Predictions of a model fitted to DFT for materials that may not exist.

junction between AlSb and GaAs, coherently strained to (001)-oriented GaSb / ML-HSE06+SOC (remark: this method failed a lab check) / conduction band discontinuity ΔEc (positive if higher in GaAs) -1.17 eV
junction between CdSe and Hg0.125Zn0.375Cd0.5Te, coherently strained to (001)-oriented CdTe / ML-HSE06+SOC (remark: this method failed a lab check) / conduction band discontinuity ΔEc (positive if higher in Hg0.125Zn0.375Cd0.5Te) 0.59 eV